Rough figures, taken from calculations and perturbed at random.

With the approximate hybrid DFT (HSE06) functional, the binding energy (Fermi level at the conduction band minimum, energy cost of separating the pair) for C_{O}–Y_{Zr} in monoclinic ZrO2 works out to about -0.68 eV.
Within the approximate hybrid DFT (HSE06) approximation, the binding energy (B_{Si}^1- + P_{Si}^1- ⇌ (B_{Si}–P_{Si})^2-, energy cost of separating the pair) for B on Si's site next to P on Si's site in β-Si3N4 (P63/m) takes the value -0.23 eV.
Q: What is the approximate DFT (r2SCAN) binding energy (Si_{Hf}^1+ + Cu_{i}^2+ ⇌ (Si_{Hf}–Cu_{i})^3+, energy cost of separating the pair) for Si_{Hf}–Cu_{i} in monoclinic HfO2 (P2_1/c)? A: about 1.54 eV.
When Ca_{Y}–V_{Y} in cubic Y2O3 (remark: the host may rearrange around Ca_Y–v_Y(+1); the host may rearrange around v_Y(+2); a lower state of v_Y(+2) may be missing) is treated with approximate DFT (r2SCAN), the binding energy (Ca_{Y}^1- + V_{Y}^2+ ⇌ (Ca_{Y}–V_{Y})^1+, energy cost of separating the pair) is about 0.65 eV.
The binding energy (La_{Hf}^1- + Cu_{i}^2+ ⇌ (La_{Hf}–Cu_{i})^1+, energy cost of separating the pair) for La_{Hf}–Cu_{i} in baddeleyite-type HfO2, according to approximate hybrid DFT (HSE06), is 0.58 eV.
[approximate DFT (r2SCAN)] The binding energy (N_{O}^1- + Y_{Ge}^1- ⇌ (N_{O}–Y_{Ge})^2-, energy cost of separating the pair) for N_{O}–Y_{Ge} in α-quartz GeO2 (remark: N_O–Y_Ge can rearrange into a lower defect; Y_Ge can rearrange into a lower defect) is -0.68 eV.
For Y on Hf's site next to interstitial F in monoclinic HfO2 (P21/c) (remark: the host may rearrange around Y_Hf–F_i(-1); Y_Hf–F_i can rearrange into a lower defect; the host may rearrange around F_i(0); F_i can rearrange into a lower defect), approximate DFT (r2SCAN) gives the binding energy (Y_{Hf}^1- + F_{i}^0 ⇌ (Y_{Hf}–F_{i})^1-, energy cost of separating the pair) as about 0.41 eV.
Evaluating the binding energy (N_{As}^0 + O_{As}^1+ ⇌ (N_{As}–O_{As})^1+, energy cost of separating the pair) for N_{As}–O_{As} in zinc-blende GaAs (F-43m) with approximate DFT (r2SCAN) gives 0.40 eV.
